Machine-learning estimates for materials that may not exist (not simulated directly).

Within ML-r2SCAN meta-GGA, BaGe2MnS6 (space group C2/c) is found to have a hole effective mass mh* of 2.82 mₑ.
amorphous Hf0.37La0.33Bi0.23Ga0.07O1.18N0.33 was studied in ML-r²SCAN with HSE06's shift (remark: a learned potential made the glass; this method failed a lab check), where its predicted optical gap E_opt from Tauc extrapolation equals 3.16 eV.
Within ML-r2SCAN meta-GGA, CuLaMo2O8 (space group P-1) is found to have an optical permittivity ε_opt of 5.06.
Within ML-r²SCAN+rVV10 with HSE06 band edges, Im-3m Ir3Ge7(110) on I41/amd YPO4(110) (remark: this method failed a lab check) is found to have an n-SBH of 3.19 eV.
Within ML-r2SCAN meta-GGA, a neutral Ni vacancy in NbWNiPt3 (space group Pmmn) (Ni-rich) is found to have a defect formation energy of 1.89 eV.
amorphous Si67Sr33 oxynitride with 34% N was studied in ML-r²SCAN+rVV10 (remark: a learned potential made the glass), where its gravimetric density equals 3.39 g/cm³.
Within ML-r²SCAN with HSE06's shift, amorphous Si0.5Al0.27Sr0.23O0.73N0.6 (remark: a learned potential made the glass; this method failed a lab check) is found to have a predicted optical gap E_opt from Tauc extrapolation of 4.77 eV.
F8HgNa2Ti (space group P2/m) was studied in ML-r2SCAN meta-GGA, where its effective mass of electrons equals 4.4 mₑ.
Ca3Be2(LiAsO4)2(AsO4)2·4H2O (space group P21/c) was studied in ML-r2SCAN meta-GGA, where its effective mass of electrons equals 0.56 mₑ.
Ga3Ge2La2 (space group C2/m) was studied in ML-r2SCAN meta-GGA, where its ωp equals 3.96 eV.
Within ML-r²SCAN+rVV10, Ni2SeTaTe (space group Pnma) is found to have a formation energy per atom of -0.45 eV/atom.
a Ta3Ir gate on ZrO2 was studied in ML-r2SCAN meta-GGA (remark: a learned potential made the glass), where its rigid work of separation equals 3.69 J m-2.
Within ML-r2SCAN meta-GGA, Mg12Zn4Se15 (space group I-43m) is found to have a formation energy per atom of -1.26 eV/atom.
Within ML-r2SCAN meta-GGA, Ba and La on each other's sites in BaLa2CoS5 (space group I4/mcm) (charge: 0) is found to have a formation energy of a close antisite pair of 1.20 eV.
Within ML-r2SCAN meta-GGA, amorphous Fe33P32B24Mo11 (remark: a learned potential made the glass) is found to have a gravimetric density of 6.08 g/cm³.
Na on Zn's site in NaAgZnSiS4 (space group Pc) (in the growth that favours it most) was studied in ML-r²SCAN+rVV10 with HSE06 band edges (remark: further charges may be stable), where its formation energy (EF = Eg/2) equals -0.06 eV.
Within ML-r2SCAN meta-GGA, the (22-1) surface of ZnRu2O5 (space group Cc) is found to have an ionisation energy of 5.43 eV.
Hf4NbV8Au4 (space group R3m) was studied in ML-r²SCAN, quasi-harmonic to first order, where its mean linear thermal expansion coefficient at 300 K from r2SCAN equals 8.3 ×10⁻⁶ K⁻¹.
Within ML-r2SCAN meta-GGA, GeP7 (space group P21/c) is found to have a formation energy per atom of 0.03 eV/atom.
Within ML-r2SCAN meta-GGA, Ni2Si/GaN(10-10) is found to have a γ_int of 1.81 J m-2.
a film of CdP2(100) (Pna21) on Ca3SiO(001) (Pnma) was studied in ML-r²SCAN+rVV10 with HSE06 band edges, where its VBO (CdP2 − Ca3SiO) equals -1.39 eV.
Within ML-r²SCAN, quasi-harmonic to first order, O6Sc3Ti (space group Ia-3) is found to have a mean linear thermal expansion coefficient at 300 K from r2SCAN of 7.4 ×10⁻⁶ K⁻¹.
Within ML-r2SCAN meta-GGA, Fe2Hf10Mn2N7 (space group Pna21) is found to have a predicted band gap of 0.00 eV.
the Ga(010)/graphite-structured C(0001) interface was studied in ML-r²SCAN+rVV10 (remark: this method failed a lab check), where its W_sep equals 0.33 J m-2.
Within ML-r²SCAN+rVV10, Sb(0001) on HfSiO4(100) (zircon structure) (remark: this method failed a lab check) is found to have a W_sep of 0.35 J m-2.
amorphous S60Bi29Se11 was studied in ML-r²SCAN with HSE06's shift (remark: a learned potential made the glass; this method failed a lab check), where its predicted optical gap E_opt from Tauc extrapolation equals 1.69 eV.
Within ML-r²SCAN+rVV10, an Ag3In3Sr(100) slab (space group Pmmn) is found to have a work function Φ of 3.92 eV.
a film of YF3(010) (Pnma) on GaGeTe(0001) (R-3m) was studied in ML-r²SCAN+rVV10 with HSE06 band edges, where its VBO (YF3 − GaGeTe) equals -6.01 eV.
the junction between InGaAs (56.25% In) and Al0.0625Ga0.9375As0.5625Sb0.4375, coherently strained to (001)-oriented AlAs0.5625Sb0.4375 was studied in ML-HSE06 with spin–orbit coupling (remark: this method failed a lab check), where its VBO (In0.5625Ga0.4375As − Al0.0625Ga0.9375As0.5625Sb0.4375) equals -0.31 eV.
HgSc2Te4 (space group Fd-3m) was studied in ML-r²SCAN+rVV10, where its bulk elastic modulus equals 51.2 GPa.
In0.5Ga0.5P/Zn0.0625Mg0.9375Se on GaAs(110) was studied in ML-HSE06 with spin–orbit coupling (remark: this method failed a lab check), where its CBO (Zn0.0625Mg0.9375Se − In0.5Ga0.5P) equals 0.23 eV.
An oxygen vacancy defect (Vac_O) in HgO2Pb (space group Pna21) (growth conditions most conducive to defect formation) was studied in ML-r²SCAN with HSE06 band edges (remark: further charges may be stable), where its formation energy (EF = Eg/2) equals 0.78 eV.